Machine-learning estimates, not calculations

estimated HSE06 run on HfZrO4 (space group Pc), Re on Zr's site next to a vacancy of Hf, an ordered alloy finished: reaction energy gain for Re_Zr(+3) + v_Hf(-1) → Re_Zr–v_Hf(+2) = 0.89 eV
ML-predicted HSE06 run on ferroelectric orthorhombic HfO2, Li_i interstitial beside interstitial hydrogen finished: complex binding energy with E_F at mid-gap = -0.07 eV
ML-HSE06 run on wurtzite GaN, nearest-neighbor pair of an extra, interstitial cobalt atom and lithium substituting for gallium finished: association energy for Li_Ga(-1) + Co_i(+2) → Li_Ga–Co_i(+1) = 3.21 eV
ML-predicted HSE06 run on BN (space group F-43m), nearest-neighbor pair of a missing boron atom and fluorine substituting for nitrogen finished: binding energy associated with F_N(+1) + v_B(-3) → F_N–v_B(-2) = 4.9 eV